# Output of a DFT surrogate for known or invented materials

## trigonal Ta2C(01-11) on top of trigonal Ge2Sb2Te5(0001)
ML-r2SCAN+rVV10 with HSE06 band edges results
remark: this method failed a lab check
electron injection barrier: -0.02 eV

## CsFe2SbP2O11 [Pba2], at 300 K
ML-DFT (r2SCAN) results
lattice thermal conductivity without isotope scattering: 1.83 W m⁻¹ K⁻¹

## Cs3KNp2Se6 [C2/m]
ML-hybrid DFT (HSE06) results
predicted electronic band gap: 2.08 eV

## HfW3O8 [I4mm]
ML-DFT (r2SCAN) results
hole effective mass: 2.72 mₑ

## GaAl7Sb8 [P3m1], Sn on Sb's site, in the growth that favours it most
ML-r2SCAN+rVV10 with HSE06 band edges results
remark: further charges may be stable
formation energy with the Fermi level at midgap: 0.40 eV

## cubic GaN(110) on top of monoclinic BiSe2(100)
ML-r2SCAN+rVV10 results
remark: this method failed a lab check
interfacial work of separation: 1.15 J/m2

## hexagonal SrIn2P2(10-10) with a hexagonal CaIn2P2(0001) overlayer
ML-r2SCAN+rVV10 with HSE06 band edges results
valence band discontinuity ΔEv (positive if higher in CaIn2P2): -0.48 eV

## Ag2CaO2 [P43212], neutral oxygen vacancy, O-rich
ML-DFT (r2SCAN) results
defect formation enthalpy ΔHf: 2.71 eV

## amorphous (La2O3)0.37(B2O3)0.34(P2O5)0.29
ML-DFT (r2SCAN) results
remark: a learned potential made the glass
low-frequency dielectric constant: 11.0

## TeMoO6 [P-1], (1-10) surface
ML-r2SCAN+U+rVV10 results
E_surf: 1.00 J/m2

## CaSn(TaO4)2 [C2/m]
ML-r2SCAN+U results
bulk modulus B: 122 GPa

## octalithium silicate(11-20) surface [P63cm], from the bulk band edges
ML-hybrid DFT (HSE06) results
valence band maximum below the vacuum level: 5.88 eV

## AcAl2Si2 [P4/mmm]
ML-DFT (PBEsol) results
bulk modulus B: 77 GPa

## technetium in silver at 700 K
ML-DFT (r2SCAN) results
free energy change per solute atom on segregation from the bulk to grain boundaries: -0.03 eV

## ω-IrCu2Al7(001) surface
ML-RPBE results
E_ads(O) from RPBE: -1.71 eV

## BaAl2As2 [P21/c], neutral arsenic vacancy, As-rich
ML-r2SCAN+rVV10 results
defect formation enthalpy ΔHf: 3.47 eV

## CdInAlS4 [Imma]
ML-r2SCAN+rVV10 results
modulus of rigidity (G): 30.1 GPa

## ScCo2Al9 [P6/mmm]
ML-DFT (r2SCAN) results
plasma frequency: 3.25 eV

## Al0.0625Ga0.9375As0.1875Sb0.8125/In0.4375Al0.5625As on GaAs(001)
ML-HSE06 + SOC results
remark: this method failed a lab check
valence band discontinuity ΔEv (positive if higher in Al0.0625Ga0.9375As0.1875Sb0.8125): 1.14 eV

## chalcopyrite-type CuPN2(100) with a trigonal SnS2(0001) overlayer
ML-r2SCAN+rVV10 with HSE06 band edges results
valence band discontinuity ΔEv (positive if higher in SnS2): -0.73 eV

## AlAs0.5P0.3125Sb0.1875/In0.25Al0.75As on GaAs(001)
ML-HSE06 + SOC results
remark: this method failed a lab check
conduction band discontinuity ΔEc (positive if higher in In0.25Al0.75As): 0.19 eV

## amorphous (La2O3)0.36(Al2O3)0.35(Nb2O5)0.29
ML-r2SCAN+rVV10 results
remark: a learned potential made the glass
density ρ: 4.97 g/cm3

## Sr2CaAl2P4 [C2/m], (100) surface
ML-r2SCAN+rVV10 results
valence band maximum below the vacuum level: 4.21 eV

## LiEr4Si4(121) surface [Pnma]
ML-DFT (r2SCAN) results
vacuum work function: 3.31 eV